# Output of a DFT surrogate (not first-principles results)

Calculations on amorphous Lu43Hf39Zr18 oxide with ML-r2SCAN (remark: a learned potential made the glass) yield an ε$_{s}$ of 18.2.
With ML-r²SCAN+rVV10 with HSE06 band edges, we obtain for Ia-3 In2O3(100) on Fm-3m CsF(100) a valence band offset ΔE$_{v}$ (positive if lower in CsF) of 1.30 eV.
With ML-r²SCAN+U, we obtain for V and Co on each other's sites in CoV2O6 (space group Fd-3m) (charge: 0) an energy required to interchange two atoms on nearby lattice sites of 1.99 eV.
With ML-HSE06, we obtain for N vacancy in La7BN8 (space group Pmmm) (remark: further charges may be stable) an ε(0/+1) − E$_{v}$ of 1.09 eV.
With ML-HSE06, we obtain for AlF$_{6}$GdIn (space group #5) an ion-clamped dielectric constant of 2.47.
With ML-r2SCAN, we obtain for TeTi$_{3}$V (space group #11) a plasma energy ħω_p of 1.70 eV.
With ML-r2SCAN, we obtain for the (110) face of ordered Zr$_{0.5}$Ti$_{0.5}$NbO$_{4}$ (space group #125) an E$_{vac}$ − E$_{F}$ of 3.77 eV.
With ML-HSE06, we obtain for the (011) face of CuN$_{4}$Na$_{2}$O$_{12}$ (space group #2) (from the bulk band edges) a valence band maximum below the vacuum level of 8.42 eV.
Calculations on amorphous Mg$_{32}$Te$_{15}$Se$_{53}$ (at.%) with ML-r²SCAN with HSE06's shift (remark: a learned potential made the glass; this method failed a lab check) yield a predicted Tauc band gap of 1.77 eV.
With ML-r²SCAN+U, we obtain for CaCr$_{2}$F$_{12}$HgK$_{2}$ (space group #2) (at 300 kelvin) a lattice thermal conductivity κ$_{pure}$ of isotopically pure material of 1.00 W m-1 K-1.
Calculations on interstitial Rh in HfSiO4 (space group I41/amd) with an ML model of the study of a defect (r²SCAN, against HSE06's band edges) (remark: further charges may be stable) yield a mid-gap defect formation energy in the most favourable chemical-potential limit of 5.84 eV.
Calculations on GeTiAsP (space group P-3m1) with ML-r2SCAN yield a plasma energy ħω_p of 2.12 eV.
With ML-r²SCAN with HSE06 band edges, we obtain for a substitutional Cl impurity at the O site ($\mathrm{Cl_{O}}$) in La$_{2}$O$_{5}$Pd$_{2}$ (space group #84) (remark: further charges may be stable) an ε(-1/0) − E$_{v}$ of 2.36 eV.
Calculations on beta-O$_{3}$Te with ML-HSE06 yield an ion-clamped dielectric constant of 4.19.
With an ML model of a learned potential, we obtain for amorphous Ta$_{0.84}$Si$_{0.16}$O$_{1.261}$N$_{0.773}$ a ρ$_{mass}$ of 6.09 g/cm3.
Calculations on BiCl$_{3}$ (space group #148) with ML-r²SCAN+U+rVV10 yield an electron effective mass of 1.44 m0.
Calculations on amorphous In$_{0.81}$Ba$_{0.19}$O$_{0.762}$N$_{0.429}$ with ML-r²SCAN+rVV10 (remark: a learned potential made the glass) yield a mass density ρ$_{m}$ of 6.42 g/cm3.
Calculations on amorphous Ge$_{6}$Si$_{17}$S$_{77}$ (at.%) with an ML model of a learned potential yield a ρ$_{mass}$ of 1.82 g/cm3.
Calculations on a Te monovacancy ($\mathrm{V_{Te}}$) in ordered Cd$_{0.5}$Zn$_{0.5}$Te$_{0.5}$Se$_{0.5}$ (space group #160) with ML-HSE06 (remark: further charges may be stable) yield an ε(0/+1) − E$_{v}$ of 0.55 eV.
Calculations on TlSbSO (space group P-31c) with ML-r2SCAN yield an ion-clamped dielectric constant (r²SCAN) of 7.66.
Calculations on HfSiZr$_{2}$ (space group #63) with ML-r2SCAN yield a predicted bandgap energy of 0.00 eV.
Calculations on H$_{3}$LiMg (space group #147) with ML-HSE06 yield an ion-clamped dielectric constant of 3.50.
With ML-r2SCAN, we obtain for the (01-15) surface of Zr2Hf4Fe7 (space group R-3m) an E$_{vac}$ − E$_{F}$ of 3.71 eV.
With ML-r2SCAN, we obtain for La2MgNaO6 (space group P-1) a predicted bandgap energy of 1.14 eV.